# Machine-learning estimates for materials that may not exist

Y2Cu7Bi3 (P1) by ML-r2SCAN meta-GGA -> highest plasma frequency 3.5 eV